Likewise, Ba2Si0.85Ge0.15O4 possesses an ML-estimated Hill shear modulus of 37.6 gigapascals.